# Approximate values from a learned model for materials that may not exist (not calculations)

At the ML-DFT-r2SCAN level, Sr3SnN3 in R-3, No. 148 shows a mean lattice thermal conductivity with one isotope of each element at 300 K by the Boltzmann equation in r2SCAN of 3.5 W/(m K).
According to ML-DFT-r2SCAN, Mn2Cu3SnSe4S in P1, No. 1 (at 300 K) has an isotopically pure lattice thermal conductivity of 2.78 W/(m K).